{"formula": "(20-3)-oriented Ba2NiPt4Sb3 surface", "sg": "C2/m", "xc": "ML-r²SCAN", "E_ad of O using r²SCAN [eV]": 0.05}